Q: What does ML-r²SCAN give for tetragonal La2Ni4Ge3Bi (#115)?
A: The interband ε2 (1.25 eV) is 18.6.

Q: What does ML-r²SCAN give for monoclinic Sn2Ac5O12 (#12)?
A: The interband ε2 (0.75 eV) is 1.79.

Task: estimate the ML-r²SCAN result for trigonal Fe2GaTi2Dy2B10 (#164).
Answer: transverse sound speed 4.81 km/s

Task: estimate the ML-r²SCAN result for orthorhombic Al3Cu2La3 (#63).
Answer: interband ε2 (1.25 eV) 29.5

Q: What does ML-r²SCAN give for orthorhombic AlPt3Zr4 (#47)?
A: The highest plasma frequency is 5.02 eV.

Q: What does ML-r²SCAN give for orthorhombic Au18Ag9Cu13Mg5 (#71)?
A: The width of hyperbolic range is 0.000 eV.

Task: estimate the ML-r²SCAN result for LiB3N (P-3m1).
Answer: elastic constant (C12) 88 GPa

Q: What does ML-r²SCAN with HSE06 band edges give for a substitutional tellurium impurity at the antimony site in cubic Sn2Pt3Si3Sb6 (#217) (under the most favorable growth conditions for the defect) (remark: further charges may be stable)?
A: The formation energy with Fermi level at valence band top (charge 0) is 0.76 eV.